| Formula | Space group | Functional | Longitudinal piezoelectric e constant maximised over direction [C m⁻²] |
|---|---|---|---|
| Li₂MnSnO₄ | Pmn2₁, no. 31 | ML-r2SCAN | 1.11 |
| BaNaTe₂O₇ | Ama2, no. 40 | ML-r²SCAN and HSE06 | 0.49 |